ErU$_{3}$Rh$_{2}$ (P2$_{1}$) was studied in ML-DFT-r2SCAN, where its bulk modulus equals 104 GPa.

Within ML-r²SCAN+rVV10, Li$_{2}$Ba$_{2}$Te$_{3}$ (R-3m) is found to have a bulk modulus of 30 GPa.

KVHBP$_{2}$O$_{9}$ (P-1) was studied in ML-r²SCAN+U, where its bulk modulus equals 60 GPa.

Within ML-r²SCAN+rVV10, As2SnS4 (I4) is found to have a bulk modulus of 19 GPa.

Within ML-r²SCAN+rVV10, Ag2PdAlF6 (P-1) is found to have a bulk modulus of 78 GPa.

Within ML-r²SCAN+rVV10, Sr$_{3}$PtTe$_{4}$ (P4/nmm) is found to have a bulk modulus of 41 GPa.

Within ML-DFT-r2SCAN, CsYb$_{4}$Te$_{2}$Cl$_{4}$ (P-42m) is found to have a bulk modulus of 31 GPa.

Within ML-DFT-r2SCAN, Ta$_{3}$WN$_{4}$ (P-6m2) is found to have a bulk modulus of 367 GPa.

ScMg$_{3}$In (R3m) was studied in ML-DFT-r2SCAN, where its bulk modulus equals 51 GPa.

Ti$_{5}$MgPd$_{4}$ (P4/mmm) was studied in ML-DFT-r2SCAN, where its bulk modulus equals 133 GPa.

Within ML-DFT-r2SCAN, La$_{3}$Si$_{2}$AgBi$_{2}$S$_{12}$ (C2/c) is found to have a bulk modulus of 51 GPa.

Within ML-r²SCAN+rVV10, Ba$_{5}$La$_{6}$Au$_{2}$N$_{6}$ (I4/mmm) is found to have a bulk modulus of 47 GPa.